Machine-learning estimates, not calculations

Q: What does ML-HSE06 give for the Na-N pair (Na_Zr–Nᵢ) in monoclinic zirconia (remark: shallow levels aren't counted)?
A: The transition level below conduction band (-2/-4) is 1.8 eV.